| crystal | symmetry | case | functional | surface energy γ [J/m^2] |
|---|---|---|---|---|
| Au3Sb | I4/mmm | (001) surface | ML-DFT-r2SCAN | 0.43 |
| GdB2O4F | P21/c, monoclinic | (102)-oriented surface | ML-DFT-r2SCAN | 0.79 |
| Zr2YO5 | Pmmn, orthorhombic | (011)-oriented surface | ML-DFT-r2SCAN | 1.11 |
| ZnSiO3 | R-3, rhombohedral | (10-11)-oriented surface | ML-DFT-r2SCAN | 1.04 |